ML-r²SCAN gives RuSb4Y3 (10-10) in No. 194 an E_surf of 0.77 J m⁻².
ML-r²SCAN+rVV10 with HSE06 band edges gives marcasite-type OsSb2 (010) deposited on BiNbTe4 (010) (Pbcn) a valence-band edge of OsSb2 above that of BiNbTe4 of -0.43 eV.